Estimates, from a fitted model

For each compound: ML-estimated enthalpy of formation ΔH_f [eV/atom]; ML-estimated bulk modulus [GPa]
W<sub>2</sub>Co: 0.04 319
LiS<sub>13</sub>: -0.15 10.9
MnSm2O4 (Fd-3m): -3.29 142
Zn<sub>2</sub>SO<sub>5</sub>: -1.74 60
Cd<sub>2</sub>TiSi: -0.28 96
Pd<sub>2</sub>C: 0.10 172
GdNaCs<sub>3</sub>Br<sub>6</sub>Cl: -2.17 16.6
MnGa3: -0.17 86
Ru<sub>3</sub>Ni<sub>2</sub>Cr: 0.02 242
ErOBr: -3.28 44.9
N<sub>3</sub>TeO<sub>4</sub>Cl<sub>5</sub>: -0.20 9.6
YCo: -0.17 78
PtGa3: -0.47 116
LaHo2TaO7: -3.73 146
Al0.45Ga0.55N: -1.16 205
Hg<sub>4</sub>Cs<sub>6</sub>Ge<sub>8</sub>O<sub>23</sub>: -1.67 50.0
Pd<sub>2</sub>Bi<sub>5</sub>: -0.19 57
CoEuS<sub>3</sub>: -1.28 71
Pd<sub>2</sub>O: -0.33 171
CeOs: -0.30 119
Ga<sub>7</sub>Se<sub>10</sub>: -0.86 46.1
TeBr<sub>4</sub>: -0.39 10.4
CuSi: -0.04 119
P<sub>2</sub>NiBr<sub>12</sub> (P-1): -0.47 10.8